Task: estimate the ML-DFT (r2SCAN) result for the ZrO₂–WIr interface (remark: a learned potential made the glass; this method failed a lab check).
Answer: effective work function 4.3 eV

Q: What does ML-HSE06 + SOC give for Si0.84375Ge0.09375Sn0.0625/Si on Ge(110) (remark: this method failed a lab check)?
A: The hole barrier from the first layer into the second is 0.1 eV.

Q: What does ML-DFT (r2SCAN) give for Cs3RbTl2F6 (space group C2/m)?
A: The electron effective mass is 0.7 electron masses.

Task: estimate the ML-DFT (r2SCAN) result for AlFe₂Er (space group Pbca).
Answer: shear modulus 56 GPa

Q: What does ML-r2SCAN, quasi-harmonic to first order give for Ca4YIr7N6 (space group I4mm)?
A: The mean linear thermal expansion at 300 K by r2SCAN is 8 10⁻⁶/K.

Q: What does ML-hybrid DFT (HSE06) give for an O vacancy (VO) in Gd₂YAsPtO₉ (space group C2/c) (remark: further charges may be stable)?
A: The transition level above valence band (+1/0) is 1.5 eV.

Task: estimate the ML-DD-RSH-CAM result for Cr on Cs's site in Cs2Sb4S7 (space group C2/c) (remark: further charges may be stable).
Answer: transition level above valence band (+1/0) 1.3 eV

Q: What does ML-DD-RSH-CAM give for a Mg atom occupying an In lattice site (MgIn) in In₂CdGeAs₄ (space group I4̄2m) (remark: further charges may be stable)?
A: The transition level above valence band (+1/0) is 0.0 eV.